Estimates for ideal, clean interfaces

We ran estimated r2SCAN+rVV10 on cubic FeSi(110) grown on cubic Th3P4(110) and found that its W_sep is 2.8 J/m².
When orthorhombic SrSn(111) grown on orthorhombic BaPd(010) is calculated with estimated r2SCAN+rVV10, the W_sep is 0.8 J/m².
We ran estimated r2SCAN+rVV10 on trigonal Co2AlSi2(0001) grown on cubic Rb2Te(111) (remark: this method failed a lab check: work of separation) and found that its W_sep is 0.4 J/m².
We ran estimated r2SCAN+rVV10 on cubic ZrMo2(100) grown on tetragonal SnO(001) (remark: this method failed a lab check: work of separation) and found that its W_sep is 1.6 J/m².
We ran estimated r2SCAN+rVV10 on Pm-3m SrTiO3(110) on Pnma Sb2Se3(101) and found that its W_sep is 0.5 J/m².
We ran estimated r2SCAN+rVV10 on the Ru(0001)/C-terminated Ti3AlC(111) interface (remark: this method has passed no lab check, and failed one on pairs that react) and found that its W_sep is 5.2 J/m².
We ran estimated r2SCAN+rVV10 on tetragonal MgSiAs2(101) grown on tetragonal SrMoO4(001) and found that its W_sep is 0.6 J/m².
We ran estimated r2SCAN+rVV10 on Im-3m Li(100) on P21/c Pt5Se4(001) and found that its W_sep is 2.6 J/m².
We ran estimated r2SCAN+rVV10 on cubic Au(111) grown on hexagonal YGa2(10-11) and found that its W_sep is 2.5 J/m².
We ran estimated r2SCAN+rVV10 on C2/m Ti8Se3(20-1) on P6/mmm ThIr5(10-10) and found that its W_sep is 5.7 J/m².
We ran estimated r2SCAN+rVV10 on tetragonal BaCu2O2(001) grown on cubic BeS(100) and found that its W_sep is 1.6 J/m².
When cubic Pd(111) grown on cubic Li2S(111) is calculated with estimated r2SCAN+rVV10 (remark: this method failed a lab check: work of separation), the W_sep is 1.1 J/m².